crystal & symmetry & method & enthalpy of formation [eV per atom] \\
\hline
Ba21OSe6Te8F12 & P-31m & ML-r²SCAN & -2.94 \\
Cr$_{5}$Ge$_{4}$S & I4/m & ML-r²SCAN & -0.11 \\